About these data: all values are estimated by a machine-learned model of the named method and are neither calculated nor measured. Some random noise has been added.

What does surrogate HSE give for the binding energy of the complex (isolated defects minus complex) for neutral defects of the complex formed by a Sb dopant on a Ge site and a vanadium interstitial defect in zinc blende Si0.5Ge0.5 (F-43m, long-range-ordered alloy)? 0.7 eV.
Result for interstitial fluorine neighboring interstitial scandium in anatase TiO₂ (I4₁/amd, no. 141), surrogate HSE level, association energy (neutral pair from neutral constituents, energy cost of separating the pair): about 4.07 eV.
Surrogate HSE predicts the complex binding energy (energy released on pairing) for neutral defects for interstitial Ni next to interstitial Ta in 3C-SiC (F-43m) to be 1.80 eV.
The surrogate r2SCAN+rVV10 prediction for the relaxed separation work (lower of the values for leaving the impurity on the film or on the substrate) of a film of W (110) on SiO2 (0001) (quartz type) with 7.3 atoms/nm² of chlorine at the interface (remark: this method failed a lab check: a work of adhesion's change between two substrates) is 0.4 J/m2.
With the surrogate HSE functional, the complex binding energy for neutral defects (positive means attraction) for H on O's site next to W on Ti's site in anatase TiO2 (I41/amd) works out to -1.04 eV.
Our surrogate HSE estimate of the sequential binding energy (energy with which the preformed neutral cluster holds one further neutral interstitial) for a single nitrogen interstitial added to the vacancy-dopant cluster ZnV in diamond cubic silicon is 4.6 eV.
Surrogate r2SCAN+rVV10 predicts the separation energy per unit area (after relaxation, impurity kept on the side that minimizes the energy) for the Na (110)-on-B-terminated aluminium diboride-structured TiB2 (0001) interface carrying 2.8 atoms/nm² of sulfur (remark: this method has passed no lab check, and failed one on pairs that react) to be 1.56 J/m2.
If you need the bulk-to-interface segregation energy for tin on the Si sublattice at an interface site in the LaCu2 (relaxed from COD 1524225)/Si (111) stack (remark: an idealized interface), surrogate r²SCAN gives about -0.4 eV.
What does surrogate HSE give for the pairing energy (neutral pair from neutral constituents, > 0 is attractive) of Ca on Ge's site next to interstitial Mn in alpha-quartz GeO2 (P3121)? 7.4 eV.
The surrogate HSE data give the interstitial binding energy (relative to the existing neutral cluster and a distant neutral interstitial, positive if bound) for a monovacancy with one In substituted in its first shell in Si with a single vanadium interstitial attached as about 2.2 eV.
Based on surrogate r²SCAN, the energy of segregation (dopant at the optimal interface site minus dopant in the semiconductor) for vanadium at an interstitial site at the boundary between Si (001) and a film of CaAl2 (remark: an idealized interface) is estimated at about -0.8 eV.
